ML-DFT-HSE06 gives CoRhCl6 in C2 a predicted band gap of 1.61 eV.
ML-G0W0 with spin-orbit coupling gives Mg3BaCs4Sb3AsO12 in P3 a predicted band gap of 5.11 eV.
ML-DFT-HSE06 predicts that Mg5CrSe6 in C2/m has a predicted band gap of 1.60 eV.
ML-DFT-HSE06 predicts that ZrSi39C40 in Cm has a predicted band gap of 2.86 eV.